At the ML-RPBE level, the rhombohedral SbRhO2(01-12) surface [R-3m] shows an E_ads(O) from RPBE of 1.59 eV.